Approximate values: calculated results with some random noise added.

For a system consisting of P substituting for Sb at the InAs/GaSb(001) heterointerface (sheet concentration of 1.33×10¹⁴ atoms/cm²), the approximate r2SCAN change in the band offsets of InAs relative to GaSb is about 0.0 eV.
Q: What is the approximate r2SCAN change in the band offsets of Al0.5Ga0.5As relative to GaAs for Cl_i at the Al0.5Ga0.5As/GaAs(001) heterointerface (sheet concentration of 1.56×10¹⁴ atoms/cm²)? A: about 0.1 eV.
Method: approximate HSE06; property: shift in band alignment of Si0.5Ge0.5 with respect to silicon; structure: Pb in place of Ge or Si at the interface of Si0.5Ge0.5 on Si(111) (1.95×10¹⁴ per cm²) (remark: the alloy is an ordered stand-in); value: -0.01 eV.
The change in the band offsets of In0.5Al0.5P relative to In0.5Ga0.5P for iron incorporated on aluminum, gallium or indium sites at the interface between In0.5Al0.5P and the In0.5Ga0.5P(001) substrate (sheet concentration of 1.55×10¹⁴ atoms/cm²), according to approximate r2SCAN, is 0.0 eV.
The predicted change in the band offsets of Al0.5Ga0.5As relative to GaAs for In substituting for Al or Ga at the Al0.5Ga0.5As/GaAs(001) interface (sheet concentration of 1.56×10¹⁴ atoms/cm²), using approximate r2SCAN, is about 0.00 eV.
